Machine-learning estimates, not calculations

Task: estimate the ML-estimated HSE06 result for substitutional manganese on the silicon site next to substitutional boron on the silicon site in β-Si₃N₄ (remark: shallow levels aren't counted).
Answer: trap level Et − Ev (-3/-2) 3.91 eV